{"formula": "amorphous Y0.9B0.1O1.5/monolayer MoS2", "xc": "ML-r2SCAN with hybrid band edges", "remark": "a learned potential made the glass; this method failed a lab check", "electron barrier [eV]": 3.5}
{"formula": "Cr5 Na4 O10", "sg": "C2/m", "xc": "ML-HSE06", "electronic permittivity": 4.4}
{"formula": "melt-quenched amorphous Si0.47Al0.33Ta0.2O1.56N0.25", "xc": "an ML model of a learned potential", "density [g/cm³]": 3.7}
{"formula": "bilayer PbAs2Se4", "xc": "ML-r2SCAN+rVV10", "remark": "this method failed a lab check", "work of separation [J/m²]": 0.32}
{"formula": "Sr2ZnGe2", "sg": "C2/m", "xc": "ML-r2SCAN", "shear modulus [GPa]": 34}
{"formula": "CaMg on top of amorphous SiO2", "xc": "ML-r2SCAN", "remark": "a learned potential made the glass", "unrelaxed work of separation [J/m²]": 2.5}
{"formula": "crystalline W3Ti on top of amorphous HfSiO4, with 7 O/nm² at the interface", "xc": "ML-r2SCAN", "remark": "a learned potential made the glass", "unrelaxed work of separation [J/m²]": 1.6}
{"formula": "MgBr2(0001) [P-3m1]/Sm2O2Se(01-11) [P-3m1], fit 2", "xc": "ML-r2SCAN+rVV10", "remark": "this method failed a lab check", "work of separation [J/m²]": 0.3}
{"formula": "melt-quenched amorphous In2O3–SnO2–GeO2 (37.9 mol% In2O3, 34.5 mol% SnO2, 27.6 mol% GeO2)", "xc": "ML-r2SCAN", "remark": "a learned potential made the glass", "static dielectric constant": 14}
{"formula": "MgMnSe2", "sg": "Pna21", "case": "(121) surface", "xc": "ML-r2SCAN+rVV10", "surface energy [J/m2]": 0.6}
{"formula": "Al2O3(0001) (corundum structure) covered by K(110)", "xc": "ML-r2SCAN+rVV10 with HSE06 band edges", "electron barrier [eV]": 2.9}
{"formula": "YC2 on SiGe(001)", "xc": "ML-r2SCAN with HSE06 band edges", "remark": "this method failed a lab check", "electron barrier [eV]": 0.5}
{"formula": "ErH2/GaAs(100) metal-semiconductor junction", "xc": "ML-r2SCAN", "interface energy [J/m²]": -0.2}
{"formula": "O3 W1", "sg": "P2_1/c", "case": "(001) surface plane", "xc": "ML-r2SCAN+U", "surface energy [J/m2]": 0.6}
{"formula": "Ag1 Cr1 S2", "sg": "R-3m", "xc": "ML-r2SCAN", "electronic permittivity by r2SCAN": 9}
{"formula": "Fr2Pd3S4", "sg": "Fmmm", "xc": "ML-r2SCAN+rVV10", "formation energy [eV/atom]": -0.9}
{"formula": "Pt1 Si4", "sg": "I4/m", "case": "(001) surface plane", "xc": "ML-r2SCAN", "work function [eV]": 4.7}
{"formula": "Cs2 Nb1 Rb1 S4", "sg": "Fddd", "xc": "ML-DD-RSH-CAM with spin-orbit coupling", "predicted band gap [eV]": 4.8}
{"formula": "ScN", "sg": "Fm-3m", "case": "Sc migration by the vacancy mechanism, charge: 3, path: the easiest", "xc": "ML-r2SCAN on a learned potential's paths", "migration barrier [eV]": 3.4}
{"formula": "Mn3Pd on amorphous SiO2", "xc": "ML-r2SCAN", "remark": "a learned potential made the glass", "unrelaxed work of separation [J/m²]": 0.6}
{"formula": "amorphous GaN on monolayer MoS2", "xc": "ML-r2SCAN with hybrid band edges", "remark": "a learned potential made the glass; this method failed a lab check", "electron barrier [eV]": 0.6}
{"formula": "HfO2(111) [Fm-3m] on top of GaSb(110) [F-43m]", "xc": "ML-r2SCAN+rVV10 with HSE06 band edges", "valence offset (film less substrate) [eV]": -3.6}
{"formula": "Cs1 O2 Sb1", "sg": "C2/c", "case": "(111) surface plane", "xc": "ML-r2SCAN", "ionization energy [eV]": 4.0}
{"formula": "Gd1 O8 Rb1 Te2", "sg": "C2/c", "xc": "ML-r2SCAN and HSE06", "static dielectric constant": 11}